Here we consider UAg2O4, which has an ML-estimated formation enthalpy of -1.91 eV/atom.